Mn2Zn5Ga5 [I41/amd], (112) surface by ML-r²SCAN => γ$_{surf}$ 0.94 J m-2